Machine-learning estimates for materials that may not exist:

When the (100) surface of ScAsS3 in P21/m is calculated with ML-PBEsol, the ionization potential is 5.8 eV. When As₂Ga₂Na₂O₇(011̄1) in P3̄m1 is calculated with ML-r2SCAN, the ionization potential is 5.5 eV. We ran ML-r2SCAN on Al₆NiS₁₂Ti(010) in P1̄ and found that its ionization potential is 6.1 eV. We ran ML-r2SCAN on AsLa₃O₃(311̄) in C2/m and found that its ionization potential is 3.1 eV.